# Output of a DFT surrogate for possibly hypothetical materials

crystal	space group	system	theory	remark	result
Cd-Hf-Ru-Cu compound CdHf₂RuCu₂	P4/mmm	-	ML-DFT-r2SCAN	-	estimated VBM–CBM gap 0.00 eV
V-Mn-Be compound VMn₂Be	Fm-3m	(111) face	ML-DFT-r2SCAN	-	electron work function 3.84 eV
C₁₂H₁₀Cl₃BrO₃S	P2₁/m	-	ML-r2SCAN+rVV10	-	estimated VBM–CBM gap 3.77 eV
ZnInAsS	Pca2₁	-	ML-r2SCANh	-	static dielectric constant ε0 10.9
SnGe₂O₆	P-31m	-	ML-DFT-r2SCAN	-	incompressibility 231 GPa
AgSbO₃/KNbO₃ heterojunction on a (001) PrScO₃ substrate	-	-	an ML model of a dielectric-dependent hybrid + spin-orbit coupling	this method failed a lab check	valence-band offset (first layer minus the second layer) 0.50 eV
Np4UPbS11	Cm	(11-1) surface	ML-r2SCAN+rVV10	-	surface energy 0.65 J/m^2
HfMgO₃/Ge₇Sn	-	-	ML-r2SCAN with hybrid band edges	a learned potential made the glass; this method failed a lab check	electron tunneling barrier 3.26 eV
film of ZrB₁₂(111) on K₂PtCl₆(100)	-	-	ML-r2SCAN+rVV10	this method failed a lab check	ideal work of separation (W_sep) 0.28 J/m^2
cadmium tungsten nitride (Cd₃WN₄)	Pmn2₁	(010) face, from the bulk band edges	ML-DFT-HSE06	-	E_vac − E_VBM 5.60 eV
scandium tungsten oxide (Sc₆WO₁₂)	R-3	(Sc_W + W_Sc) defect complex, charge: 0	ML-DFT-r2SCAN	-	close anti-site pair energy 1.43 eV
YPd₃ contact to AlN(10-10)	-	-	ML-r2SCAN with HSE06 band edges	this method failed a lab check	electron Schottky barrier 2.76 eV
Y3Au3Sb4	I-43d	Gd on Y's site, in the growth that favours it most	ML-r2SCAN with HSE06 band edges	further charges may be stable	energy of defect formation with the Fermi level at the gap centre -0.10 eV
a-Ti₆₂Ni₁₉Zr₁₉	-	-	ML-DFT-r2SCAN	a learned potential made the glass	material density 5.71 g/cm³
La2ZrN2Se2	I4/mmm	neutral N vacancy, N-rich	ML-DFT-r2SCAN	-	E_form 2.98 eV
β-In0.25Ga1.75O3/β-Al0.25In0.5Ga1.25O3 on β-Al0.75Ga1.25O3(010)	-	-	an ML model of a dielectric-dependent hybrid + spin-orbit coupling	this method failed a lab check	valence-band offset (first layer minus the second layer) -0.19 eV
FeOI	Pmmn	at 300 K	ML-r2SCAN+U+rVV10	-	κL (isotopically pure) 6.4 W/(m·K)
Ag₂ZnSiO₄(010) with a RuAl(100) overlayer	-	-	ML-r2SCAN+rVV10 with HSE06 band edges	this method failed a lab check	electron Schottky barrier 0.32 eV
HgMg₂SbI₃	Pmm2	-	ML-DFT-r2SCAN	-	r2SCAN-calculated ε_inf 5.34
amorphous Sb62Nb22La16 oxide	-	-	ML-DFT-r2SCAN	a learned potential made the glass	estimated band gap (tail states included) 2.89 eV
K-Pt-In compound KPtIn	Pnma	(101) face	ML-DFT-r2SCAN	-	E_ads of CO (r2SCAN) -1.61 eV
Na₀.₅K₀.₅TaO₃/SrSn₀.₇₅Hf₀.₂₅O₃ heterojunction on a (001) Ca₀.₅Pb₀.₅HfO₃ substrate	-	-	an ML model of a dielectric-dependent hybrid + spin-orbit coupling	this method failed a lab check	valence-band offset (first layer minus the second layer) 0.54 eV
In31TcPo16P32	P1	(010) surface	ML-r2SCAN+rVV10	-	surface energy 0.60 J/m^2
ZnNi2Se3	P-3m1	-	ML-DFT-r2SCAN	-	shear modulus G 37.4 GPa